Estimates, from a fitted model

For each compound: ML-estimated static dielectric constant; ML-estimated Vickers hardness [GPa]
ErTiNbO6: 26 7.1
MnZrSn2O8: 20 12.1
Y3TmGe2O10: 12 8.3
Ba3MgTiMoO9: 26 10.5
K₆NbOP₃: 11 1.69
AgCd₆Hg₃S₁₁Sc: 13 1.48
La2Ti2GeO9: 32 7.1
Sr3Ta2ZnO9: 32 9.5
Mg₀.₃Be₀.₇Te: 8 2.63
PrY₀.₀₃Sc₀.₉₇O₃: 25 9.0
CaZr₂O₅: 18 9.6
YZrTaO₆ (Pbcn, #60): 23 7.8
TeBr₃: 7.8 0.67
Gd₂W₃O₁₂ (Pbcn, #60): 9 4.54
Sc₂Ge₂O₇: 11 9.5